Machine-learning estimates for possibly hypothetical materials.

[ML-r2SCAN+rVV10] CsYSnBr6 (space group C2/m, No. 12): electron effective mass m* = 1.84 mₑ